| Crystal | Method | Remark | n-type SBH [eV] |
|---|---|---|---|
| I4/mmm WSi2(101)/R-3 Ba2BiSbO6(0001) stack | ML-r2SCAN+rVV10 with HSE06 band edges | this method failed a lab check | 1.5 |
| Fm-3m Au(100)/Fm-3m SrO(100) stack | ML-r2SCAN+rVV10 with HSE06 band edges | this method failed a lab check | 3.0 |
| Im-3m W(111)/Fm-3m KBr(100) stack | ML-r2SCAN+rVV10 with HSE06 band edges | this method failed a lab check | 1.4 |
| I-42m V3S(110) on P63/mmc K3Sb(0001) | ML-r2SCAN+rVV10 with HSE06 band edges | this method failed a lab check | -0.2 |
| P6/mmm LaGa2(10-11)/Pnma SrGd2O4(100) stack | ML-r2SCAN+rVV10 with HSE06 band edges | this method failed a lab check; 4f levels left out | 1.7 |
| Fm-3m NbN(100)/I4/mcm SrS2(100) stack | ML-r2SCAN+rVV10 with HSE06 band edges | this method failed a lab check | 1.2 |
| P6_3/mmc Lu(0001)/P4_2/nmc HfO2(101) stack | ML-r2SCAN+rVV10 with HSE06 band edges | this method failed a lab check | 1.4 |
| P-3m1 PtSe2(0001)/P-3m1 BaMg2Sb2(0001) stack | ML-r2SCAN+rVV10 with HSE06 band edges | this method failed a lab check | 1.1 |
| P213 CoSi(100) on P2/c LuTaO4(010) | ML-r2SCAN+rVV10 with HSE06 band edges | this method failed a lab check | 0.9 |
| Pm-3m RuAl(100)/I4/mcm KInTe2(110) stack | ML-r2SCAN+rVV10 with HSE06 band edges | this method failed a lab check | 0.0 |
| P6/mmm MgB2(10-11)/P-4m2 HgCdTe2(001) [zincblende (100)] stack | ML-r2SCAN+rVV10 with HSE06 band edges | this method failed a lab check | -0.4 |
| Fm-3m Pd(110) on F-43m BeTe(100), fit 2 | ML-r2SCAN+rVV10 with HSE06 band edges | this method failed a lab check | 2.0 |
| I-43d Y2C3(100)/Fm-3m Li2S(111) stack | ML-r2SCAN+rVV10 with HSE06 band edges | this method failed a lab check | 1.2 |
| C2/c Cu6Sn5(100) on P2/c GdTaO4(001), fit 3 | ML-r2SCAN+rVV10 with HSE06 band edges | this method failed a lab check; 4f levels left out | 1.2 |
| C2/m Ni3Sn4(001) on C2/m Zn2V2O7(111) | ML-r2SCAN+rVV10 with HSE06 band edges | this method failed a lab check | 0.4 |
| Pm-3m ScAl3(110)/P4/nmm LaOF(101) stack | ML-r2SCAN+rVV10 with HSE06 band edges | this method failed a lab check | 2.2 |
| I4/mmm TiAl3(101)/P4_2/mnm MgF2(100) stack | ML-r2SCAN+rVV10 with HSE06 band edges | this method failed a lab check | 2.4 |
| Fm-3m Al(100)/P-31m PbSb2O6(11-20) stack | ML-r2SCAN+rVV10 with HSE06 band edges | this method failed a lab check | 0.4 |
| P6/mmm LaZn5(10-10)/I-42d ZnSiAs2(100) stack | ML-r2SCAN+rVV10 with HSE06 band edges | this method failed a lab check | 1.0 |
| Pnma ZrGe(010) on P213 RuSi(110) | ML-r2SCAN+rVV10 with HSE06 band edges | this method failed a lab check | 0.4 |
| Fm-3m Al(100)/P4_2/mnm MgF2(101) stack | ML-r2SCAN+rVV10 with HSE06 band edges | this method failed a lab check | 2.7 |
| P4/nmm Ta2Se(001)/Ia-3 Lu2O3(100) stack | ML-r2SCAN+rVV10 with HSE06 band edges | this method failed a lab check | 2.4 |
| Pm-3m LaB6(111)/P2/c GdTaO4(001) stack | ML-r2SCAN+rVV10 with HSE06 band edges | this method failed a lab check; 4f levels left out | 0.9 |
| P4/mcc NbTe4(100)/P-4m2 InGaP2(100) [zincblende (110)] stack | ML-r2SCAN+rVV10 with HSE06 band edges | this method failed a lab check | 1.1 |
| Pnma Ni2Si(100)/R-3m LaCuO2(01-12) stack | ML-r2SCAN+rVV10 with HSE06 band edges | this method failed a lab check | 1.6 |
| P21/c MoO2(10-1) on R-3 CrGeTe3(0001) | ML-r2SCAN+rVV10 with HSE06 band edges | this method failed a lab check | 0.6 |
| P-3m1 Sb2Te(0001)/I-42d AgAlTe2(101) stack | ML-r2SCAN+rVV10 with HSE06 band edges | this method failed a lab check | 1.2 |
| P-3m1 Ta2C(0001)/P-3m1 CaMg2Bi2(0001) stack | ML-r2SCAN+rVV10 with HSE06 band edges | this method failed a lab check | 0.2 |
| P6_3/mcm Zr5Ge3(10-10)/Fm-3m NaCl(100) stack | ML-r2SCAN+rVV10 with HSE06 band edges | this method failed a lab check | 0.9 |
| Fd-3m ScNi2(100) on Cmc21 Mg2PN3(100) | ML-r2SCAN+rVV10 with HSE06 band edges | this method failed a lab check | 2.7 |
| P2_1/m Nb2Se3(10-1)/P-31m Li2ZrF6(10-10) stack | ML-r2SCAN+rVV10 with HSE06 band edges | this method failed a lab check | 3.0 |
| P-6m2 NbN(10-10)/Fm-3m HfO2(111) stack | ML-r2SCAN+rVV10 with HSE06 band edges | this method failed a lab check | 2.7 |